The following values are all machine-learning estimates of the named functional's results, rather than calculations or measurements. Some random noise has been added.

For the Fe(110)/TiN(001) boundary decorated with 7.5e14 C atoms per square centimetre (remark: this method has passed no lab check, and failed one on pairs that react), the relaxed work of separation at the ML-predicted r²SCAN+rVV10 level of theory is 1.9 J/m^2.
Going by ML-predicted r²SCAN, the dopant segregation energy (best interface site relative to the semiconductor interior, negative if the interface is preferred) for a single Hf interstitial at the plane of contact between Er (hcp) and Si(100) (remark: an idealized interface) should be about -1.68 eV.
ML-predicted r²SCAN | the interface between Pt(111) and CaF2(111) containing 1.2e15 N atoms per square centimetre (remark: not checked against measurements) | film-substrate work of separation (including relaxation, with the impurity remaining on the surface where it is more stable) | about 0.1 J/m^2
Next is the Hf_i-Hf_i complex in zincblende ZnTe, where ML-predicted HSE puts the binding energy (positive if they attract) (between neutral defects) at 0.6 eV.
